Surrogate-model predictions

- baddeleyite-type hafnium dioxide, In(Hf)–Si(O): ML-estimated DFT-HSE06 binding energy E_b (In(Hf)^-1 + Si(O)^+4 → (In(Hf)–Si(O))^+3, positive if bound) 1.78 eV
- monoclinic ZrO2 in P21/c, P on Zr's site next to interstitial H: estimated DFT-HSE06 binding energy E_b (P(Zr)^-3 + H(i)^-1 → (P(Zr)–H(i))^-4, positive if bound) 0.71 eV
- 4H-carborundum, Cl(C)–Ni(i): ML-predicted DFT-HSE06 binding energy E_b (Cl(C)^0 + Ni(i)^0 → (Cl(C)–Ni(i))^0, positive if bound) 1.09 eV
- wurtzite aluminium nitride in P63mc, Mg(Al)–Co(i): ML-DFT-HSE06 (remark: shallow levels aren't counted) trap depth E_c − E_t (0/−1) 0.49 eV
- diamond-cubic germanium, Te(Ge)–C(i): ML-DFT-HSE06 (remark: shallow levels aren't counted) trap depth E_c − E_t (+2/+1) 0.55 eV
- θ-aluminium oxide, V(Al)–Li(i): surrogate DFT-HSE06 binding energy E_b (V(Al)^0 + Li(i)^+1 → (V(Al)–Li(i))^+1, positive if bound) 1.08 eV
- wurtzite gallium mononitride in P63mc, diffusion of interstitial tantalum, q = +1: estimated DFT-r2SCAN migration barrier 1.42 eV
- diamond-cubic elemental silicon in Fd-3m, diffusion of interstitial gold, q = 0: ML-predicted DFT-r2SCAN migration barrier 0.29 eV
- bixbyite yttrium(III) oxide in Ia-3, diffusion of interstitial boron, q = -1: ML-predicted DFT-r2SCAN migration barrier 1.96 eV
- quartz (silicon(IV) oxide) in P3221, C(O)–Re(Si): estimated DFT-HSE06 binding energy E_b (E_F at the VBM, positive if bound) -1.87 eV
- MgO in Fm-3m, I on O's site next to a vacancy of Mg: surrogate DFT-HSE06 binding energy E_b (I(O)^+1 + V(Mg)^0 → (I(O)–V(Mg))^+1, positive if bound) 4.48 eV
- GaP in F-43m, As migration by the vacancy mechanism, zinc-blende, on P's site, paired with a vacancy of P, charge +1: estimated DFT-r2SCAN migration barrier 2.8 eV
- 2H-molybdenum(IV) sulfide in P63/mmc, H(i)–S(i): ML-DFT-HSE06 binding energy E_b (E_F at the VBM, positive if bound) 0.34 eV
- wurtzite zinc monoxide in P63mc, Cl(O)–Hf(Zn): ML-DFT-HSE06 binding energy E_b (neutral pair from neutral constituents, positive if bound) -1.31 eV
- zinc blende SiGe, N(Ge)–O(i), alloy with ordered site occupancy: ML-estimated DFT-HSE06 (remark: shallow levels aren't counted) trap level E_t − E_v (0/−1) 0.68 eV
- zinc blende cadmium(II) telluride in F-43m, diffusion of interstitial vanadium, q = +2: surrogate DFT-HSE06 migration barrier 1.05 eV
- hexagonal lanthanum(III) oxide in P-3m1, diffusion of the Se(O)-V(O) complex, q = -2: ML-DFT-r2SCAN migration barrier 3.02 eV
- hafnium zirconate in Pc, B(Hf)–Ba(Zr), alloy with ordered site occupancy: ML-estimated DFT-HSE06 binding energy E_b (B(Hf)^0 + Ba(Zr)^0 → (B(Hf)–Ba(Zr))^0, positive if bound) 2.08 eV
- β-gallia in C2/m, Fe(Ga)–Fe(Ga): surrogate DFT-HSE06 binding energy E_b (Fe(Ga)^-1 + Fe(Ga)^0 → (Fe(Ga)–Fe(Ga))^-1, positive if bound) 0.06 eV
- zinc blende gallium(III) antimonide, S(Sb)–Ta(Ga): ML-DFT-HSE06 binding energy E_b (E_F at midgap, positive if bound) 0.34 eV
- indium gallium zinc oxide in P2/m, Sr(In)–Zn(Ga), alloy with ordered site occupancy: ML-estimated DFT-HSE06 binding energy E_b (Sr(In)^+1 + Zn(Ga)^0 → (Sr(In)–Zn(Ga))^+1, positive if bound) 0.3 eV
- TiO2 in I41/amd, Al migration by the interstitial mechanism, anatase, charge +1: surrogate DFT-HSE06 migration barrier 1.41 eV
- hexagonal boron nitride in P63/mmc, diffusion of interstitial bromine, q = +3: ML-DFT-r2SCAN migration barrier 0.63 eV
- cubic indium sesquioxide, Be(In)–Li(In): estimated DFT-HSE06 (remark: shallow levels aren't counted) trap level E_t − E_v (−2/−3) 2.18 eV